Estimates for ideal, clean interfaces

We ran ML-predicted r²SCAN+rVV10 on TmAu(110) deposited on Cu3Sn(100) and found that its work of separation is 2.39 J/m². We ran ML-predicted r²SCAN+rVV10 on Pb(110) deposited on Ge(111) (remark: this method failed a lab check: work of separation) and found that its work of separation is 1.4 J/m². We ran ML-predicted r²SCAN+rVV10 on TaNi3(010) deposited on ZrSi2(021) and found that its work of separation is 4.52 J/m². We ran ML-predicted r²SCAN+rVV10 on P42/mnm IrO2(110) on I4/mmm SrGa4(112) and found that its work of separation is 2.97 J/m². When Y2C3(110) deposited on cubic CdS(110) is calculated with ML-predicted r²SCAN+rVV10 (remark: this method failed a lab check: work of separation), the work of separation is 1.86 J/m². We ran ML-predicted r²SCAN+rVV10 on Ga(001) deposited on TiO2(100) (P42/mnm) (remark: this method failed a lab check: work of separation) and found that its work of separation is 0.47 J/m². We ran ML-predicted r²SCAN+rVV10 on ScPt(110) deposited on HoNiSb(110) (remark: this method failed a lab check: work of separation) and found that its work of separation is 2.44 J/m². When Ca(111) on HfSi(210) (FeB structure) is calculated with ML-predicted r²SCAN+rVV10 (remark: this method has passed no lab check, and failed one on pairs that react), the work of separation is 1.86 J/m². We ran ML-predicted r²SCAN+rVV10 on VN(100) deposited on TiAlN2(110) [rock salt (100)] and found that its work of separation is 3.72 J/m². When Si3Ge(110) [diamond structure (100)] deposited on FeP2(101) is calculated with ML-predicted r²SCAN+rVV10, the work of separation is 2.74 J/m². We ran ML-predicted r²SCAN+rVV10 on GdSb(100) deposited on Pd4S(001) and found that its work of separation is 2.86 J/m². When Im-3m Ta(111) on P63/mmc Tm(10-11) is calculated with ML-predicted r²SCAN+rVV10, the work of separation is 3.35 J/m². When the Al3Sc(111)/YB2(10−11) interface is calculated with ML-predicted r²SCAN+rVV10 (remark: this method has passed no lab check, and failed one on pairs that react), the work of separation is 2.44 J/m². When ZnCr2O4(111) deposited on Mg2GeO4(111) is calculated with ML-predicted r²SCAN+rVV10, the work of separation is 2.93 J/m². We ran ML-predicted r²SCAN+rVV10 on P-31m Ta2N(0001) on P63mc BeO(0001)A (remark: this method failed a lab check: work of separation) and found that its work of separation is 3.57 J/m². When CaBr2(110) deposited on CsICl2(11-20) is calculated with ML-predicted r²SCAN+rVV10, the work of separation is 0.32 J/m². When TaB2(10-11) deposited on NiSb2(010) is calculated with ML-predicted r²SCAN+rVV10, the work of separation is 1.29 J/m². We ran ML-predicted r²SCAN+rVV10 on P4/mmm CoPt(100) on Cmc21 Bi2SiO5(110) (remark: this method failed a lab check: work of separation) and found that its work of separation is 1.53 J/m². When CoGa3(001) deposited on RuO2(110) is calculated with ML-predicted r²SCAN+rVV10, the work of separation is 2.37 J/m². When YbHg(100) deposited on Fe2B(001) is calculated with ML-predicted r²SCAN+rVV10, the work of separation is 3.51 J/m². We ran ML-predicted r²SCAN+rVV10 on Ru2B3(10-10) deposited on LaRh(010) and found that its work of separation is 2.96 J/m². We ran ML-predicted r²SCAN+rVV10 on Na(110) deposited on Pb3O4(110) (remark: this method failed a lab check: work of separation) and found that its work of separation is 1.21 J/m². We ran ML-predicted r²SCAN+rVV10 on NbRu(101) deposited on ZrCoBi(100) (remark: this method failed a lab check: work of separation) and found that its work of separation is 3.07 J/m². We ran ML-predicted r²SCAN+rVV10 on the Cu(001)/B2O3(01−11) interface (remark: this method failed a lab check: a work of adhesion's change between two substrates) and found that its work of separation is 0.36 J/m².